Surrogate-model predictions

## B1 sodium hydride (100) deposited on trirutile-type magnesium bismuthate (110)
ML-r2SCAN+rVV10 results
separation work: 3.48 J/m2

## orthorhombic platinum monogermanide (001) deposited on cubic YMg(100)
ML-r2SCAN+rVV10 results
separation work: 3.46 J/m2

## hexagonal rhenium(0001) deposited on cubic Ca3SnO(110)
ML-r2SCAN+rVV10 results
remark: this method failed a lab check: work of separation
separation work: 1.57 J/m2

## I4/mmm Ba2PbO4(110) on Pn-3m Cu2O(110)
ML-r2SCAN+rVV10 results
separation work: 1.48 J/m2